## amorphous H-Al-B-N (27 at.% Al, 18 at.% B and 15 at.% N, balance H, 2.054 g/cm3)
ML-r2SCAN+rVV10 results
remark: a learned potential made the glass
energy of formation ΔEf: -0.5 eV per atom

## monolayer ZrNCl on CuZn(110)
ML-r2SCAN+rVV10 with HSE06 band edges results
remark: this method failed a lab check
barrier height ΦBn: 0.3 eV

## Cr(100)–monolayer TiS3 interface
ML-r2SCAN+rVV10 results
unrelaxed W_sep: 6.4 J/m²

## CdFe(CO3)2 (No. 148), lithium dopant on an iron site
ML-DD-RSH-CAM results
remark: further charges may be stable
trap level Et − Ev (0/-): 2.7 eV